Surrogate-model predictions

When one S atom in place of a host O atom immediately neighbouring the Zr-on-Hf substitution in HfO2 [Pca21] is calculated with estimated HSE06, the binding energy, neutral complex from neutral partners is 0.01 eV.